ML estimates for real and hypothetical materials (not simulated directly).

According to ML-r2SCAN+rVV10, CrMn4Te8 (R-3m) has a lowest plasma frequency of 2.59 eV. At the ML-r2SCAN level, Au3InZn4Ba2 (P-4m2) shows a lowest plasma frequency of 2.95 eV. At the ML-r2SCAN level, ZnCu3Hf (P21/m) shows a lowest plasma frequency of 3.31 eV. According to ML-r2SCAN, La10Ge3Sb3 (P-62m) has a lowest plasma frequency of 1.62 eV. At the ML-r2SCAN+rVV10 level, TiCuBa2Se5 (Cmc21) shows a lowest plasma frequency of 0.51 eV. According to ML-r2SCAN, Ag6CaSr (Pmm2) has a lowest plasma frequency of 4.59 eV. At the ML-r2SCAN level, MoZn3ScY2 (Immm) shows a lowest plasma frequency of 2.12 eV. At the ML-r2SCAN level, AuW4RhZn4 (C2) shows a lowest plasma frequency of 2.17 eV.